According to ML-HSE06+SOC, the junction between aluminum arsenide and Ga0.625Al0.375Sb (substrate: GaSb(001)) (remark: this method failed a lab check) has an E_v(AlAs) - E_v(Al0.375Ga0.625Sb) of -0.7 eV.

According to ML-HSE06+SOC, Al0.25Ga0.75As0.6875P0.3125/AlAs on GaAs(001) (remark: this method failed a lab check) has an E_v(Al0.25Ga0.75As0.6875P0.3125) - E_v(AlAs) of 0.3 eV.